1L GaS on an As (01-12) electrode / ML-r2SCAN+rVV10 / work of separation without relaxation 0.3 J/m²
1L SnS on a 1T-TaS<sub>2</sub> electrode / ML-r2SCAN+rVV10 / work of separation without relaxation 0.4 J/m²
1L MoSSe (Se side down) on an Ir (111) electrode / ML-r2SCAN+rVV10 / work of separation without relaxation 1.2 J/m²
monolayer PdSe2 on HfSiS / ML-r2SCAN+rVV10 / work of separation without relaxation 0.3 J/m²
monolayer ZrSe2 on 1T-TaSe2 / ML-r2SCAN+rVV10 / work of separation without relaxation 0.3 J/m²
1L PdS<sub>2</sub> on an Au (100) electrode / ML-r2SCAN+rVV10 / work of separation without relaxation 0.8 J/m²
1L α-In<sub>2</sub>Se<sub>3</sub> (tetrahedral In down) on a TiN (100) electrode / ML-r2SCAN+rVV10 / work of separation without relaxation 0.6 J/m²
1L TiS<sub>3</sub> on a Bi (0001) electrode / ML-r2SCAN+rVV10 / work of separation without relaxation 0.4 J/m²
1L BiOBr on a TaS<sub>2</sub> electrode / ML-r2SCAN+rVV10 / work of separation without relaxation 0.2 J/m²
monolayer PtTe2 on 1T-TaS2 / ML-r2SCAN+rVV10 / work of separation without relaxation 0.3 J/m²
1L PtS<sub>2</sub> on a TaN (100) electrode / ML-r2SCAN+rVV10 / work of separation without relaxation 2.9 J/m²
1L PbI<sub>2</sub> on a Pd (110) electrode / ML-r2SCAN+rVV10 / work of separation without relaxation 1.5 J/m²
1L TiS<sub>3</sub> on a MoSi<sub>2</sub> (110) electrode / ML-r2SCAN+rVV10 / work of separation without relaxation 1.7 J/m²
1L MoSSe (Se side down) on a PdTe<sub>2</sub> electrode / ML-r2SCAN+rVV10 / work of separation without relaxation 0.3 J/m²
monolayer GaTe on Y(0001) / ML-r2SCAN+rVV10 / work of separation without relaxation 3.0 J/m²
1L MoSi<sub>2</sub>N<sub>4</sub> on a RuO<sub>2</sub> (110) electrode / ML-r2SCAN+rVV10 / work of separation without relaxation 0.4 J/m²